compound & symmetry & system & theory & remark & result \\
\hline
CaMgBe$_4$P$_4$ & #164 & (10-11) face & ML-DFT-r2SCAN & - & E$_{surf}$ 0.62 J/m^2 \\
C$_{20}$H$_{18}$Se$_2$ & #36 & - & ML-r²SCAN+rVV10 & - & hole effective mass 4.7 m₀ \\
AlAs0.375Sb0.625/Ge on GaAs(110) & - & - & ML-HSE06 + spin-orbit coupling & this method failed a lab check & band offset CBM(Ge) − CBM(AlAs$_{0.375}$Sb$_{0.625}$) 0.32 eV \\
ScHfTa$_2$C$_4$ & #10 & - & ML-DFT-r2SCAN & - & E$_f$ -0.90 eV per atom \\
TiN(001) on top of YPO$_4$(100) & - & - & ML-r²SCAN+rVV10 with HSE06 band edges & - & n-type SBH 2.50 eV \\
amorphous Si42B37H21 at 2.258 g/cm³ & - & - & ML-r²SCAN+rVV10 & a learned potential made the glass & Young's modulus E 130 GPa \\
RbCuHfSe$_2$S & #4 & neutral sulfur monovacancy, S-rich limit & ML-r²SCAN+rVV10 & - & defect formation energy 3.81 eV \\
Sc(0001) on top of Mo$_2$N(001) & - & - & ML-r²SCAN+rVV10 & this method failed a lab check & reversible work per unit area to separate the interface into two free surfaces 3.93 J/m^2 \\
Sr$_3$Ti$_2$B$_4$Pt$_2$O$_{17}$ & #216 & - & ML-DFT-r2SCAN & - & hole effective mass 5.0 m₀ \\
HfRuRhGe & #119 & - & ML-DFT-PBEsol & - & electrical resistivity at 300 K 16.8 uOhm cm \\
Fr$_{11}$La$_{13}$F$_2$Se$_3$S$_{20}$ & #1 & - & ML-DD-r²SCANH with spin-orbit coupling & - & estimated electronic band gap 2.11 eV \\
Ca$_3$Sn$_2$ & #96 & (101) face & ML-DFT-r2SCAN & - & ionization potential (IP) 3.30 eV \\
Cd$_4$Ga$_6$PoO$_{12}$ & #217 & - & ML-DFT-HSE06 & - & estimated electronic band gap 2.35 eV \\
HgMoSe2 & R3m & - & ML-DFT-r2SCAN & - & high-frequency dielectric constant ε$_∞$ (r2SCAN) 14.8 \\
RbCuZrSe2S & Cmcm & - & ML-DD-RSH-CAM with spin-orbit coupling & - & estimated electronic band gap 1.34 eV \\
LiAg$_3$Te$_2$ & #14 & lithium monovacancy, Δμ at the growth limit of lowest defect ΔH$_f$ & ML-r²SCAN+rVV10 with HSE06 band edges & further charges may be stable & defect formation enthalpy with the Fermi energy at midgap -0.16 eV \\